Rough figures, taken from calculations and perturbed at random.

What does approximate hybrid DFT (HSE06) give for the pair binding energy (positive means attraction) for neutral defects of a nearest-neighbor v_{Ge}–v_{Ge} pair in zincblende Si0.5Ge0.5 (ordered alloy structure) (remark: v_Ge–v_Ge(0) can rearrange into a lower defect; v_Ge(0) can rearrange into a lower defect)? 1.82 eV.
Note on a nearest-neighbor v_{Zn}–Sn_{Zn} pair in wurtzite ZnO: pair binding energy (positive means attraction) for neutral defects with approximate hybrid DFT (HSE06) is about 4.83 eV.
According to approximate hybrid DFT (HSE06), the pair binding energy (positive means attraction) for neutral defects for a nearest-neighbor v_{Si}–Pt_{Si} pair in diamond cubic Si equals about 3.2 eV.
For the pair binding energy (positive means attraction) for neutral defects of a nearest-neighbor Zn_{Ga}–Si_{Ga} pair in beta-Ga2O3 (C2/m), approximate hybrid DFT (HSE06) yields about 3.83 eV.
Evaluating the pair binding energy (positive means attraction) for neutral defects for a vacancy of Sb next to interstitial H in zinc-blende GaSb (F-43m) (remark: v_Sb–H_i can rearrange into a lower defect; v_Sb can rearrange into a lower defect) with approximate hybrid DFT (HSE06) gives about 2.37 eV.
According to approximate hybrid DFT (HSE06), the pair binding energy (positive means attraction) for neutral defects for B on Si's site next to interstitial H in α-quartz SiO2 (P3221) equals about 6.38 eV.
Next is a nearest-neighbor Mg_{Zn}–Ga_{Zn} pair in monoclinic indium gallium zinc oxide (InGaZnO4) (P2/m, ordered alloy structure), where approximate hybrid DFT (HSE06) puts the pair binding energy (positive means attraction) for neutral defects at -0.12 eV.
With the approximate hybrid DFT (HSE06) functional, the pair binding energy (positive means attraction) for neutral defects for a nearest-neighbor O_{i}–Hf_{Zr} pair in monoclinic ZrO2 (P21/c) works out to about -0.2 eV.
The table lists the approximate hybrid DFT (HSE06) pair binding energy (positive means attraction) for neutral defects for a nearest-neighbor Si_{Ga}–Cl_{O} pair in β-Ga2O3 as -0.89 eV.
